Machine-learning estimates, not calculations

| compound | method | remark | W_sep [J m-2] |
|---|---|---|---|
| Pm-3m LaPd3(111) on F-43m BeSe(110) | estimated r2SCAN+rVV10 | this method failed a lab check: work of separation | 1.1 |
| I4/mmm Pa(101) on Im-3m Li(110) | estimated r2SCAN+rVV10 | - | 2.14 |